PtIn2 contact on 3C-SiC(001) by ML-DFT (r2SCAN) → interface energy per unit area 1.52 J/m2
ZrOs2 contact on CdZnTe2(001) by ML-DFT (r2SCAN) → interface energy per unit area 0.80 J/m2